Q: What does an ML model of a dielectric-dependent hybrid+SOC give for the junction between PbSnO3 and KNb0.5Ta0.5O3 on SrTiO3(001) (remark: this method failed a lab check)?
A: The conduction band offset ΔEc (positive if lower in the first layer) is -0.5 eV.